Estimates, from a fitted model

For each compound: ML-estimated Debye temperature θ_D [kelvin]; ML-estimated thermal conductivity [W/(m K)]; ML-estimated atomic volume Ω [Å³ per atom]
HfTiZr 248, 18.3, 21.2
TiNbTbN<sub>3</sub> 602, 18.5, 11.42
NiSi<sub>3</sub> 542, 29.1, 14.70
CuIr2Te3.87S0.13 159, 3.27, 23.0
Sr<sub>2</sub>LiY<sub>4</sub>AlGe<sub>5</sub> 317, 2.88, 24.0
Bi3SrS6 207, 0.73, 25.4
Ca<sub>2</sub>B<sub>5</sub>Pd<sub>14</sub> 278, 42.0, 14.00
Mo<sub>0.28</sub>Pt<sub>0.72</sub>Te<sub>2</sub> [R3m, No. 160] 183, 5.8, 24.8
Rb3(NH3)4F3 282, 1.40, 11.90
Ba<sub>0.85</sub>Ir<sub>4</sub>As<sub>11.92</sub>P<sub>0.08</sub> 305, 4.46, 19.03
AlVSn<sub>2</sub> 299, 4.81, 20.1
Na<sub>2</sub>Fe<sub>3</sub>Si 313, 6.3, 17.44
YC<sub>2</sub>Si<sub>2</sub> [Cc, No. 9] 627, 27.8, 13.04
Ni0.03Ru0.97 539, 84, 13.56
Mo<sub>0.9</sub>Fe<sub>0.1</sub> 438, 29.1, 15.18
Ni<sub>2</sub>GaAu 320, 32.2, 13.03
Ce(GaPt)<sub>2</sub> 192, 15.1, 18.92
TaPtYb<sub>5</sub> [Cmcm, No. 63] 140, 1.02, 29.5
PrInIr 204, 10.4, 22.3
Cd2.99Y0.01N2 [P-3m1] 278, 6.1, 15.46
K<sub>5</sub>Sr<sub>3</sub>In<sub>3</sub>Si<sub>6</sub>O<sub>22</sub> 437, 1.80, 14.22
CaFeSi<sub>3</sub> 484, 10.0, 16.42
FePdSb 237, 11.0, 17.58
ErCuSi<sub>3</sub> 418, 22.9, 16.80